Estimated by a model fitted to DFT

ML-predicted r²SCAN+rVV10 predicts that Fm-3m Cs2ZrCl6(110) on R-3m Bi2Se3(0001) has a work per unit area to separate the interface into two free surfaces of 0.1 J m⁻².
ML-predicted r²SCAN+rVV10 predicts that the PdCoO2 (0001)/SiO2 (100) [I-42d] interface (remark: this method failed a lab check: work of separation) has a work per unit area to separate the interface into two free surfaces of 2.6 J m⁻².
ML-predicted r²SCAN+rVV10 predicts that P63/mmc Mg(0001) on Pm-3m TiRu(110) has a work per unit area to separate the interface into two free surfaces of 2.8 J m⁻².
ML-predicted r²SCAN+rVV10 gives the Au (110)/MgB7 (010) interface (remark: this method failed a lab check: work of separation) a work per unit area to separate the interface into two free surfaces of 3.2 J m⁻².
ML-predicted r²SCAN+rVV10 predicts that the Rh (100)/Ni2Si (001) interface has a work per unit area to separate the interface into two free surfaces of 4.8 J m⁻².
ML-predicted r²SCAN+rVV10 gives the Rb2HgO2 (101)/Sm2O2S (01-11) interface a work per unit area to separate the interface into two free surfaces of 0.7 J m⁻².
ML-predicted r²SCAN+rVV10 predicts that the Cu2SnTe3 (121)/AgScO2 (0001) interface (remark: this method failed a lab check: work of separation) has a work per unit area to separate the interface into two free surfaces of 1.5 J m⁻².
ML-predicted r²SCAN+rVV10 predicts that the DyH2 (111)/YCo5 (10-10) interface has a work per unit area to separate the interface into two free surfaces of 2.6 J m⁻².